Crystal; Functional; Valence offset (film less substrate) [eV]
KBr (110) [Fm-3m]/GaSb (110) [F-43m] stack; ML-r²SCAN+rVV10 with HSE06 band edges; -3.54
NaF (100) [Fm-3m]/Ba3SiO5 (112) [I4/mcm] stack; ML-r²SCAN+rVV10 with HSE06 band edges; -4.59
P21/c La2Si2O7(011) on I-42m Cu2WS4(001); ML-r²SCAN+rVV10 with HSE06 band edges; 0.41
HfS3 (001) [P2_1/m]/YScO3 (100) [Pnma] stack, coincidence cell 2; ML-r²SCAN+rVV10 with HSE06 band edges; 0.23
BaTiO3 (11-20) [R3m]/Li2O (111) [Fm-3m] stack; ML-r²SCAN+rVV10 with HSE06 band edges; -1.48
CaPtF6 (01-12) [R-3]/Ge (110) [Fd-3m] stack; ML-r²SCAN+rVV10 with HSE06 band edges; -3.96
NaHF2 (01-12) [R-3m]/Ta3N5 (023) [Cmcm] stack; ML-r²SCAN+rVV10 with HSE06 band edges; -5.28
Bi2GeTe4 (0001) [R-3m]/AlSb (110) [F-43m] stack; ML-r²SCAN+rVV10 with HSE06 band edges; -0.36